ML estimates (not first-principles results):

formula & space group & method & imaginary dielectric function ε2 (interband only) at 0.5 eV \\
\hline
rhombohedral AgGa2Rh2Zn2 & R-3m & ML-r2SCAN meta-GGA & 53 \\
orthorhombic Au3GeSn2 & Fmmm & ML-r2SCAN meta-GGA & 115 \\
rhombohedral La5Mg5Ni3Sn8 & R3m & ML-r2SCAN meta-GGA & 36.3 \\
tetragonal Ca2Cu3GeNi4 & P-4m2 & ML-r2SCAN meta-GGA & 76 \\
Ba2Pt8As & Amm2 & ML-r2SCAN meta-GGA & 60 \\
orthorhombic Ir3Y2Zr5 & Cmc21 & ML-r2SCAN meta-GGA & 79 \\
monoclinic FeSc2Si3 & Cm & ML-r2SCAN meta-GGA & 59 \\
monoclinic CaInPd & C2/m & ML-r2SCAN meta-GGA & 57 \\